Approximate values: calculated results with some random noise added.

Within approximate HSE, the pairing energy (positive means attraction) for Cd_Ga′ + V_P′ → (Cd_Ga-V_P)′′ for the Cd–vacancy complex (Cd_Ga–V_P) in GaP (remark: v_P can rearrange into a lower defect) comes to about -0.25 eV.
Next is the interface of SiSn (Sn content 6.25%) with Si0.21875Ge0.6875Sn0.09375 grown on Si0.28125Ge0.71875(110), where approximate HSE06 with spin–orbit coupling puts the conduction band lineup (Si0.21875Ge0.6875Sn0.09375 measured from Si0.9375Sn0.0625) at 0.25 eV.
We report the approximate dielectric-dependent hybrid with spin–orbit coupling conduction band lineup (β-Al0.75In0.25GaO3 measured from β-Al0.25Ga1.75O3) for β-Al0.25Ga1.75O3/β-Al0.75In0.25GaO3 on β-Al0.75In0.25GaO3(001) as 0.1 eV.
If you need the transition level ε(0/+) measured down from the CBM for a vacancy of F next to a vacancy of F in CaF2 (Fm-3m), approximate HSE gives 1.97 eV.
As for interfacial As-site C in the AlAs/GaAs(001) heterostructure (1.56×10¹⁴ cm⁻²), the energy of segregation to the interface from within AlAs with approximate r²SCAN comes out at -0.2 eV.
For a Σ17(223) grain boundary in Co with N in hole 1, the energy of segregation per defect at the approximate r²SCAN level of theory is about -0.9 eV.
With exchange and correlation described by approximate r²SCAN, the partitioning energy (bulk In0.5Al0.5As minus bulk InP) for Bi incorporated on As or P sites at the In0.5Al0.5As/InP(001) heterojunction interface (1.43×10¹⁴ cm⁻²) is 0.0 eV.
Approximate r²SCAN | Cu on Zn's site next to N on O's site in wurtzite ZnO (P63mc) (remark: the host may rearrange around N_O(+3)) | pairing energy (positive means attraction) for Cu_Zn^× + N_O^••• → (Cu_Zn-N_O)^••• | 1.46 eV
The transition level ε(3−/−) measured down from the CBM obtained with approximate HSE for the B–Si complex (B_N–Si_B) in h-BN (remark: B_N–Si_B(-3) may not be converged) is 0.10 eV.
The approximate HSE data give the pairing energy (positive means attraction) for n-type limit, EF = Ec for the Bi–Si complex (Bi_Ge–Si_Ge) in Ge as 0.11 eV.
As for Sn-doped a-Ti0.50Si0.50/Si contact sample 11 (dopant on Si site 1, layer 1, coordination: 3 Ti + 3 Si), the ΔΦBn with approximate HSE06 with spin–orbit coupling comes out at -0.07 eV.
Estimated bulk-to-site segregation energy for a substitutional tin impurity at the a-Ti0.50(Si,Ge)0.50-on-Si0.5Ge0.5 contact (sample 13, atomic plane 4, Si site 1, first shell of 2 Ge and 2 Si) (approximate HSE06 with spin–orbit coupling): about -0.17 eV.
Entry for As in place of Ge or Si at the interface of Si0.75Ge0.25 on Si(110) (1.19×10¹⁴ per cm²) (remark: the alloy is an ordered stand-in): approximate r²SCAN energy with respect to the main interfacial site when replacing germanium in the first atomic layer of Si0.75Ge0.25 = about 0.01 eV.
